Calculated results with some random noise added

Compound & Symmetry & Case & Method & Remark & Result \\
\hline
θ-Al2O3 & - & Si-on-Al substitution as a nearest neighbour of an empty Al lattice site & approximate HSE06 & the host may rearrange around Si_Al–v_Al(-1) & transition level above valence band (-1/-2) 1.75 eV \\
zinc-blende GaAs & - & complex of carbon on the arsenic site and substitutional copper on the gallium sublattice & approximate HSE06 & C_As–Cu_Ga(0) may not be converged & binding energy (positive if they attract) (C_As(-1) + Cu_Ga(0) + h⁺ → C_As–Cu_Ga(0)) -0.03 eV \\
crystalline InGaZnO4, with Ga and Zn ordered in rows & - & Li occupying one Zn site paired with a vacancy on the Ga sublattice at nearest-neighbour distance & approximate HSE06 & the host may rearrange around Li_Zn–v_Ga(+1); Li_Zn–v_Ga can rearrange into a lower defect; the host may rearrange around v_Ga(0); v_Ga can rearrange into a lower defect & complex binding energy for total charge +1 2.54 eV \\
HfO2 & Pca21 & W on Hf's site & approximate HSE06 & - & transition level above valence band (-1/-3) 5.03 eV \\